Values estimated by a neural network for possibly hypothetical materials (not simulated directly):

According to ML-r²SCAN+rVV10, P63/mmc MoSe2(0001) covered by Pm-3m ZrRu(110) (remark: this method failed a lab check) has a W_sep of 1.43 J/m^2.

According to ML-r²SCAN, monoclinic Sr2ZnSi4PtAu4 (space group Cm) has a Drude plasma energy ħΩ_p of 4.61 eV.

At the ML-r²SCAN level, B19Mo22Ni59 metallic glass (remark: a learned potential made the glass; the modulus is about 15% above a fully relaxed glass's) shows an elastic modulus (E) of 162 GPa.

At the ML-r²SCAN+U+rVV10 level, Hg3VTe2F6 (space group P21/c) shows a formation enthalpy of -1.84 eV per atom.

According to ML-HSE, W on Nb's site in CaIn2Nb2O9 (space group Cmc21) (remark: further charges may be stable) has a (+1/0) charge transition level above the VBM of 3.69 eV.

According to ML-r²SCAN, quasi-harmonic to first order, Ga16GeSb15 (space group I-43m) has an average linear CTE at 300 K (r2SCAN) of 6.7 ppm/°C.

According to ML-HSE, cubic KBaAs (1 1 0) (space group F-43m) (from the bulk band edges) has an ionization potential of 3.13 eV.

According to ML-HSE06 + SOC, the interface of Hg0.3125Zn0.4375Cd0.25Se0.625Te0.375 with MgTe0.375Se0.625, strained to InAs (110) (remark: this method failed a lab check) has a VBO (Hg0.3125Zn0.4375Cd0.25Se0.625Te0.375 − MgSe0.625Te0.375) of 0.72 eV.

According to ML-r²SCAN, tetragonal LuMgPd2 (space group P4/mmm) has a shear elastic modulus of 33.8 GPa.

According to an ML model of a learned potential, a-Si0.84Ti0.09Y0.07O1.965 has a density of 2.39 g/cm^3.

According to ML-r²SCAN+rVV10, tetragonal Sn2GeS6 (1 1 0) (space group P42/mnm) has a surface energy σ of 0.38 J/m^2.

According to ML-HSE, tetragonal Cu2FeAlO4 (space group I-4) has a predicted energy band gap of 1.40 eV.